Surrogate-model predictions

The (Lu_Hf–Na_i) defect complex in baddeleyite-type hafnia was studied in ML-predicted DFT-HSE06, where its binding energy of the complex for Lu_Hf^-1 + Na_i^+1 → (Lu_Hf–Na_i)^0 (energy cost of separating the pair) equals 0.33 eV.